ML-r2SCAN+rVV10 with HSE06 band edges gives the ThOS (001) [P4/nmm]/AgAlTe$_{2}$ (101) [I-42d] interface a valence band offset ΔE$_{v}$ (positive if lower in the substrate) of -1.50 eV.
ML-r2SCAN+rVV10 with HSE06 band edges predicts that the TmNiSb (110) [F-43m]/Ca$_{3}$SnO (100) [Pm-3m] interface (remark: 4f levels left out) has a valence band offset ΔE$_{v}$ (positive if lower in the substrate) of -0.61 eV.
ML-r2SCAN+rVV10 with HSE06 band edges predicts that the SiO$_{2}$ (100) [P4$_{1}$2$_{1}$2]/SiO$_{2}$ (10-11) [P3$_{2}$21] interface, fit 3 has a valence band offset ΔE$_{v}$ (positive if lower in the substrate) of 0.19 eV.
ML-r2SCAN+rVV10 with HSE06 band edges gives Cmcm AgCuS(010) on R-3m TlErS2(0001) (remark: 4f levels left out) a valence band offset ΔE$_{v}$ (positive if lower in the substrate) of -0.95 eV.
ML-r2SCAN+rVV10 with HSE06 band edges gives the SrS$_{2}$ (112) [I4/mcm]/AgGaS$_{2}$ (101) [I-42d] interface a valence band offset ΔE$_{v}$ (positive if lower in the substrate) of 0.67 eV.
ML-r2SCAN+rVV10 with HSE06 band edges gives the InGaN$_{2}$ (100) [Pmc2$_{1}$] [wurtzite (11-20)]/AgGaS$_{2}$ (110) [I-42d] interface, fit 2 a valence band offset ΔE$_{v}$ (positive if lower in the substrate) of -0.18 eV.
ML-r2SCAN+rVV10 with HSE06 band edges gives P3221 SiO2(10-11) on P-4m2 InGaP2(100) [zincblende (110)] a valence band offset ΔE$_{v}$ (positive if lower in the substrate) of -3.46 eV.
ML-r2SCAN+rVV10 with HSE06 band edges gives the BAs (110) [F-43m]/Sb$_{2}$Se$_{3}$ (100) [Pnma] interface a valence band offset ΔE$_{v}$ (positive if lower in the substrate) of 0.60 eV.
ML-r2SCAN+rVV10 with HSE06 band edges gives R-3m Ba3V2O8(01-12) on R-3c AlF3(01-12), fit 3 a valence band offset ΔE$_{v}$ (positive if lower in the substrate) of 4.00 eV.
ML-r2SCAN+rVV10 with HSE06 band edges predicts that the NaN$_{3}$ (01-12) [R-3m]/HfZrO$_{4}$ (102) [P2$_{1}$] [ferroelectric hafnia (210)] interface has a valence band offset ΔE$_{v}$ (positive if lower in the substrate) of 0.43 eV.
ML-r2SCAN+rVV10 with HSE06 band edges predicts that Pmn21 Ag3PS4(010) on Imma SiB3(010) has a valence band offset ΔE$_{v}$ (positive if lower in the substrate) of 0.22 eV.
ML-r2SCAN+rVV10 with HSE06 band edges gives the YNiSb (110) [F-43m]/MgGeAs$_{2}$ (100) [I-42d] interface a valence band offset ΔE$_{v}$ (positive if lower in the substrate) of 0.54 eV.
ML-r2SCAN+rVV10 with HSE06 band edges predicts that the RbBr (100) [Fm-3m]/SnO$_{2}$ (110) [P4$_{2}$/mnm] interface has a valence band offset ΔE$_{v}$ (positive if lower in the substrate) of 0.61 eV.
ML-r2SCAN+rVV10 with HSE06 band edges predicts that the YTaO$_{4}$ (11-1) [P2/c]/NiF$_{2}$ (100) [P4$_{2}$/mnm] interface has a valence band offset ΔE$_{v}$ (positive if lower in the substrate) of 0.43 eV.
ML-r2SCAN+rVV10 with HSE06 band edges predicts that the La$_{2}$O$_{2}$Se (0001) [P-3m1]/AlInAs$_{2}$ (100) [P-4m2] [zincblende (110)] interface has a valence band offset ΔE$_{v}$ (positive if lower in the substrate) of -1.17 eV.
ML-r2SCAN+rVV10 with HSE06 band edges gives the Zn$_{2}$SnO$_{4}$ (100) [Imma] [spinel (110)]/SnNb$_{2}$O$_{6}$ (100) [C2/c] interface a valence band offset ΔE$_{v}$ (positive if lower in the substrate) of -1.44 eV.
ML-r2SCAN+rVV10 with HSE06 band edges gives the TiPtGe (110) [F-43m]/ScAlN$_{2}$ (110) [Pmc2$_{1}$] [wurtzite (10-10)] interface a valence band offset ΔE$_{v}$ (positive if lower in the substrate) of 2.08 eV.
ML-r2SCAN+rVV10 with HSE06 band edges gives the PdSe (100) [P4$_{2}$/mbc]/CdSe (11-20) [P6$_{3}$mc] interface a valence band offset ΔE$_{v}$ (positive if lower in the substrate) of 0.30 eV.
ML-r2SCAN+rVV10 with HSE06 band edges gives the Sb$_{2}$Te$_{3}$ (0001) [R-3m]/CuGaS$_{2}$ (110) [I-42d] interface a valence band offset ΔE$_{v}$ (positive if lower in the substrate) of 0.54 eV.
ML-r2SCAN+rVV10 with HSE06 band edges predicts that the LaSeF (0001) [P6$_{3}$/mmc]/Ca$_{3}$WO$_{6}$ (001) [P2$_{1}$/c] interface has a valence band offset ΔE$_{v}$ (positive if lower in the substrate) of 2.12 eV.
ML-r2SCAN+rVV10 with HSE06 band edges predicts that P63/mmc GaSe(0001) on P2/c InNbO4(010) has a valence band offset ΔE$_{v}$ (positive if lower in the substrate) of 2.13 eV.
ML-r2SCAN+rVV10 with HSE06 band edges predicts that I4/mmm BaO2(001) on F-43m CdS(100) has a valence band offset ΔE$_{v}$ (positive if lower in the substrate) of -0.17 eV.
ML-r2SCAN+rVV10 with HSE06 band edges predicts that the BeO (10-10) [P6$_{3}$mc]/TaON (100) [P2$_{1}$/c] interface has a valence band offset ΔE$_{v}$ (positive if lower in the substrate) of -0.98 eV.
ML-r2SCAN+rVV10 with HSE06 band edges predicts that the MgMoN$_{2}$ (10-10) [P6$_{3}$/mmc]/FeP$_{2}$ (010) [Pnnm] interface has a valence band offset ΔE$_{v}$ (positive if lower in the substrate) of 1.39 eV.